At the ML-r2SCAN level, Sr4PtCu3 (Pmm2) shows an estimated band gap of 0.00 eV.
At the ML-r2SCAN level, Sc3FeC4 on GaSb(001) shows a specific interfacial energy of 0.07 J m-2.
At the ML-r2SCAN level, the (001) surface of SrNb(PO4)2 (C2/m) (from the bulk band edges) shows an ionization potential of 2.52 eV.
At the ML-r2SCAN level, a Na/AlN (0001) Schottky contact shows a specific interfacial energy of 1.77 J m-2.
At the ML-HSE06 + spin-orbit coupling level, Si0.25Ge0.75/Si0.1875Ge0.8125 on Si(110) (remark: this method failed a lab check) shows an Ec(Si0.1875Ge0.8125) - Ec(Si0.25Ge0.75) of 0.00 eV.
At the ML-r2SCAN+rVV10 level, PbPo (100) covered by Pt (100) (remark: this method failed a lab check) shows an ideal work of separation of 2.43 J m-2.
According to ML-r2SCAN with HSE06 band edges, barium incorporated on the rubidium sublattice in Rb2La2USe6 (C2/m, monoclinic) (optimal growth conditions for forming the defect) (remark: further charges may be stable) has a defect formation energy at mid-gap of -0.07 eV.
At the ML-r2SCAN+rVV10 with HSE06 band edges level, α-In2Se3 monolayer (octahedral In down) in contact with Ni (111) (remark: this method failed a lab check) shows an electron Schottky barrier of -0.32 eV.
At the ML-LDA level, nickel metavanadate (C222, orthorhombic) (remark: without LO-TO splitting) shows an ω_max(Γ) of 996 cm^-1.
At the ML-DD-RSH-CAM level, an arsenic-site vacancy in Ca3Cu2Zn2As4 (P-3m1, trigonal) (remark: further charges may be stable) shows a transition level ε(−/0) measured from the VBM of 0.40 eV.
According to ML-r2SCAN, CaAg2TiS4 (I222, orthorhombic) has an effective hole mass of 0.40 m_e.
According to ML-r2SCAN+D3, amorphous Sb34Ta7Se51As8 (remark: a learned potential made the glass) has a ΔEf of -0.24 eV per atom.
At the ML-r2SCAN with HSE06 band edges level, AgZn on 4H-SiC(0001) (remark: this method failed a lab check) shows an electron Schottky barrier of 1.52 eV.
According to ML-r2SCAN, K5AgTeH6I2 (P1, triclinic) has an effective hole mass of 4.3 m_e.
At the ML-r2SCAN level, the (0001) face of Mn3Ga7 (R-3m, rhombohedral) shows an electron work function of 4.28 eV.
At the ML-HSE06 + spin-orbit coupling level, the InAlSb (In content 18.75%)/InAlAs (In content 31.25%) interface, strained to InAs (110) (remark: this method failed a lab check) shows an Ec(In0.3125Al0.6875As) - Ec(In0.1875Al0.8125Sb) of -0.62 eV.
At the ML-HSE06 level, a native germanium interstitial in ScGeNbO6 (P-1, triclinic) (remark: further charges may be stable) shows a transition level ε(0/+) measured from the VBM of 3.97 eV.
At the ML-r2SCAN level, non-crystalline SiBZrOxNy (Si:B:Zr = 50:28:22, O:N = 60:40) (remark: a learned potential made the glass) shows an ε(0) of 8.6.
At the ML-HSE06 level, K3Tl3RuO8 (C2/m, monoclinic) shows an estimated band gap of 0.97 eV.
According to ML-r2SCAN+U, PbYMnO4 (Pnma, orthorhombic) has an effective hole mass of 2.51 m_e.
According to ML-r2SCAN+rVV10, non-crystalline La0.44Al0.31Te0.25O1.625 (remark: a learned potential made the glass) has an energy of formation of -2.90 eV per atom.
At the ML model of a learned potential level, amorphous Sr43S41Al16 oxynitride with 35% N shows a specific mass of 3.89 g/cm^3.
At the ML-r2SCAN+rVV10 with HSE06 band edges level, P-3m1 Ge2Sb2Te5(0001) on P63/mmc BaAgSb(0001) shows an Ev(Ge2Sb2Te5) - Ev(BaAgSb) of -0.76 eV.
At the ML-r2SCAN+rVV10 with HSE06 band edges level, the interface between Ru (0001) and SiC (11−20) (4H type) shows an electron Schottky barrier of 1.61 eV.